Estimates for ideal, clean interfaces

ML-estimated r2SCAN+rVV10 predicts that a cubic SrZrO3(110)/BaMg2Bi2(0001) junction has an interfacial work of separation of 1.07 J/m2.

ML-estimated r2SCAN+rVV10 gives Pd(001) bonded to Sr-terminated SrMoO3(001) (cubic perovskite structure) (remark: this method has passed no lab check, and failed one on pairs that react) an interfacial work of separation of 1.72 J/m2.

ML-estimated r2SCAN+rVV10 gives a Ta(110)/Cu2SnS3(010) junction (remark: this method failed a lab check: work of separation) an interfacial work of separation of 3.44 J/m2.

ML-estimated r2SCAN+rVV10 predicts that a PdTe2(0001)/Zn(0001) junction has an interfacial work of separation of 0.78 J/m2.